Predictions of a model fitted to DFT for real and hypothetical materials (not first-principles results):

According to ML-r²SCAN, Ba5Ge2P7SN17 [P1, triclinic] has an ε(0) of 11.7.
According to ML-r²SCAN, CaZnAs [C2/m] has an ε(0) of 19.3.